{"compound": "K3Ca3SiIr3Au30", "space_group": "Pmmm", "method": "ML-r²SCAN", "Drude plasma frequency [eV]": 3.74}
{"compound": "YPd4Sn6", "space_group": "I-42m", "method": "ML-r²SCAN", "intrinsic resistivity at 300 K [micro-ohm cm]": 52}